{"compound": "zircon-structured ZrSiO4(101)/Rh(111) interface", "method": "ML-r2SCAN+rVV10", "remark": "this method failed a lab check", "interfacial work of adhesion (bounded above by 2γ of the metal) [J/m²]": 1.35}